{"compound": "monoclinic Ag₃(NbF₆)Br₂", "space_group": "C2/m", "method": "ML-r2SCAN + SOC", "conduction spin splitting [meV]": 0}
{"compound": "orthorhombic CaYCoO₄", "space_group": "Cmcm", "method": "ML-r2SCAN + SOC", "conduction spin splitting [meV]": 0}
{"compound": "orthorhombic AlCr₂BiW₃O₁₅", "space_group": "Pbcm", "method": "ML-r2SCAN + SOC", "conduction spin splitting [meV]": 0}
{"compound": "trigonal Pb₂As₂Se₅", "space_group": "P3̄m1", "method": "ML-r2SCAN + SOC", "conduction spin splitting [meV]": 0}
{"compound": "trigonal CsPdIO₆", "space_group": "P312", "method": "ML-r2SCAN + SOC", "conduction spin splitting [meV]": 25}
{"compound": "triclinic Sb₄Cl₁₃F₇", "space_group": "P1", "method": "ML-r2SCAN + SOC", "conduction spin splitting [meV]": 0}
{"compound": "orthorhombic K₂MgO₂", "space_group": "Ibam", "method": "ML-r2SCAN + SOC", "conduction spin splitting [meV]": 0}
{"compound": "orthorhombic Rb₅SiP₃", "space_group": "Pnma", "method": "ML-r2SCAN + SOC", "conduction spin splitting [meV]": 0}